Neural-network predictions for possibly hypothetical materials.

According to ML-r2SCAN+rVV10, LaRhO3(110) covered by Nb2O5(100) has a shortest nearest-neighbour distance across the interface of 1.99 Å.

According to ML-r2SCAN meta-GGA, Sc4MgAl3 in P4/mmm has a reflectance at 550 nm of 58.9 %.

According to ML-r2SCAN+rVV10, NiAl(110) on a CeO2(110) substrate has an interface distance d_int of 1.83 Å.

According to ML-r2SCAN meta-GGA, Ca2Rh5Si3 in P4mm, No. 99 has an interband part of Im ε(ω) at a photon energy of 3 eV of 9.9.

At the ML-r2SCAN meta-GGA level, ThSi6 in Cmcm, No. 63 shows a reflectivity at the bottom of the spectral dip of 57.8 %.

According to ML-r2SCAN+U, CsTiAs2O7 in P21/c has an estimated hydrostatic deformation potential of the gap (dE_g/dlnV) of 0.49 eV.

At the ML-r2SCAN+rVV10 level, Rb3NaCe2S6 in C2/m, No. 12 shows an energy separation between the two lowest conduction bands of 0.02 eV.

According to ML-r2SCAN+rVV10, Sn2AsSe in I4_1/amd, No. 141 has a lowest principal unscreened plasma frequency of 4.16 eV.

At the ML-r2SCAN meta-GGA level, La2Co3Zn4Fe in P-4m2, No. 115 shows a cohesive energy per atom of 3.35 eV per atom.

According to ML-r2SCAN with HSE06 band edges, Li on Hg's site in Hg2SnSiP4 in I-4 (in the growth that favours it most) (remark: further charges may be stable) has a defect formation energy at the valence band maximum (q = 0) of 0.88 eV.

At the ML-r2SCAN meta-GGA level, Li2In2Te2SeS in P1 shows a phonon free energy F_ph(298 K) of -31 meV/atom.

According to ML-r2SCAN+rVV10, La12InCu2Sb5 in P4/mnc has a cohesive energy per atom of 4.65 eV per atom.